Estimated by a model fitted to DFT

| Compound | Functional | Remark | Work of separation [J/m²] |
|---|---|---|---|
| Cu(110) [Fm3̄m] on a Mo₃B₂(201) [P4/mbm] substrate | surrogate r2SCAN+rVV10 | - | 3.85 |
| Pm-3m SrHg(111) on Fm-3m Na2Se(110) | surrogate r2SCAN+rVV10 | this method failed a lab check: work of separation | 0.73 |
| Nb₂C(100) [Pnma] on a NbAu₂(101̄1) [P6/mmm] substrate | surrogate r2SCAN+rVV10 | - | 3.57 |
| V(100) [Im3̄m] on a Ti₅Te₄(110) [I4/m] substrate | surrogate r2SCAN+rVV10 | - | 2.24 |